| formula | symmetry | case | theory | remark | result |
|---|---|---|---|---|---|
| MgSi3ON4 | C2/m | (110) surface | ML-r2SCAN | - | ionization potential 5.83 eV |
| PbSnO3/PbTiO3 on SrZr0.75Ti0.25O3(001) | - | - | an ML model of a dielectric-dependent hybrid+SOC | this method failed a lab check | E$_c$(PbTiO$_3$) - E$_c$(PbSnO$_3$) -0.18 eV |
| film of monoclinic ZnWO$_4$(111) on orthorhombic Rb$_2$S$_5$(001) | - | - | ML-r2SCAN+rVV10 with HSE06 band edges | - | E$_v$(ZnWO$_4$) - E$_v$(Rb$_2$S$_5$) -2.43 eV |
| Cs$_2$LiAmCl$_6$ | Fm-3m | - | ML-r2SCAN+rVV10 | - | hole effective mass 7.0 mₑ |